Task: estimate the ML-LDA result for Ni₂IrP (space group Cmcm).
Answer: bulk modulus 273 GPa

Task: estimate the ML-r2SCAN+rVV10 result for Sn2SbTe2 (space group R3m).
Answer: bulk modulus 37.3 GPa

Q: What does ML-r2SCAN+U give for ZnFeGaO4 (space group Imma)?
A: The bulk modulus is 190 GPa.

Q: What does ML-r2SCAN+rVV10 give for RbAsS₆ (space group Pmn2₁)?
A: The bulk modulus is 12.9 GPa.